Surrogate-model predictions

Within estimated r2SCAN+rVV10, P3̄m1 Ta₂C(101̄0)/P4/mmm FePt(001) is found to have a work of interfacial separation of 6.37 J/m^2. Within estimated r2SCAN+rVV10, Im3̄m V(100)/Cmc2₁ Sr₂Nb₂O₇(010) (remark: this method failed a lab check: work of separation) is found to have a work of interfacial separation of 2.08 J/m^2.